Machine-learning estimates, not calculations

With surrogate r2SCAN, we obtain for Lu migration by the interstitial mechanism in GaP (F-43m) (zinc-blende, charge +3) a migration barrier of 1.53 eV.
With ML-r2SCAN, we obtain for interstitial gallium (Ga_{i}) diffusion in cubic CaF2 (Fm-3m) (fluorite-type, singly positive) a migration barrier of 1.25 eV.
With estimated HSE06, we obtain for interstitial cobalt (Co_{i}) diffusion in tetragonal TiO2 (P42/mnm) (rutile, singly positive) a migration barrier of 0.89 eV.
Calculations on interstitial antimony (Sb_{i}) diffusion in tetragonal SnO (P4/nmm) (tetragonal, singly positive) with estimated r2SCAN yield a migration barrier of 0.75 eV.
With ML-predicted HSE06, we obtain for v_{Zr}-mediated Fe_{Zr} diffusion in tetragonal ZrO2 (P42/nmc) (tetragonal, triply negative) a migration barrier of 3.05 eV.
Calculations on v_{Al}-mediated Ta_{Al} diffusion in monoclinic Al2O3 (C2/m) (θ-phase, doubly negative) with estimated r2SCAN yield a migration barrier of 2.72 eV.
With surrogate r2SCAN, we obtain for interstitial nickel (Ni_{i}) diffusion in cubic Y3Al5O12 (Ia-3d) (garnet, singly positive) a migration barrier of 0.61 eV.
Calculations on As migration by the interstitial mechanism in ZrSiO4 (I41/amd) (zircon-type, charge +1) with surrogate HSE06 yield a migration barrier of 0.63 eV.
With surrogate HSE06, we obtain for diffusion of carbon-site manganese via carbon vacancies in 4H-CSi (P6<sub>3</sub>mc) (q = +2) a migration barrier of 5.06 eV.
Calculations on interstitial niobium (Nb_{i}) diffusion in cubic C (Fd-3m) (diamond-cubic, singly negative) with ML-predicted r2SCAN yield a migration barrier of 3.67 eV.
With ML-HSE06, we obtain for v_{N}-mediated Te_{N} diffusion in hexagonal AlN (P63mc) (wurtzite, doubly positive) a migration barrier of 4.92 eV.
With ML-r2SCAN, we obtain for Lu migration by the interstitial mechanism in SnO2 (P42/mnm) (rutile, charge +3) a migration barrier of 1.47 eV.
With estimated r2SCAN, we obtain for N migration by the interstitial mechanism in LaAlO3 (R-3c) (rhombohedral, charge -3) a migration barrier of 1.71 eV.
Calculations on P migration by the interstitial mechanism in Y2O3 (Ia-3) (bixbyite, charge -1) with estimated HSE06 yield a migration barrier of 1.38 eV.
With ML-r2SCAN, we obtain for v_{N}-mediated Li_{N} diffusion in hexagonal TaN (P-6m2) (WC-type) a migration barrier of 4.21 eV.
With ML-estimated r2SCAN, we obtain for v_{B}-mediated Re_{B} diffusion in cubic BN (F-43m) (zinc-blende, singly negative) a migration barrier of 4.11 eV.
With ML-r2SCAN, we obtain for Br migration by the interstitial mechanism in BAs (F-43m) (zinc-blende, charge -1) a migration barrier of 1.51 eV.
Calculations on interstitial vanadium diffusion in trigonal La2O3 (P-3m1) (hexagonal, net charge 0) with estimated HSE06 yield a migration barrier of 1.25 eV.
With ML-r2SCAN, we obtain for interstitial nickel (Ni_{i}) diffusion in hexagonal ZnO (P63mc) (wurtzite, singly positive) a migration barrier of 0.47 eV.
With ML-estimated r2SCAN, we obtain for interstitial rhenium (Re_{i}) diffusion in cubic ZnSe (F-43m) (zinc-blende, doubly positive) a migration barrier of 0.74 eV.
Calculations on v_{Ge}-mediated Co_{Ge} diffusion in cubic Ge (Fd-3m) (diamond-cubic, singly negative) with ML-predicted r2SCAN yield a migration barrier of 1.03 eV.
With ML-r2SCAN, we obtain for P migration by the vacancy mechanism in GaAs (F-43m) (zinc-blende, on As's site, paired with a vacancy of As, charge +3) a migration barrier of 2 eV.
Calculations on Sb migration by the interstitial mechanism in SiO2 (P3221) (α-quartz, charge 0) with surrogate r2SCAN yield a migration barrier of 0.65 eV.
Calculations on v_{O}-mediated C_{O} diffusion in monoclinic HfO2 (P21/c) (monoclinic, doubly positive) with estimated HSE06 yield a migration barrier of 2.4 eV.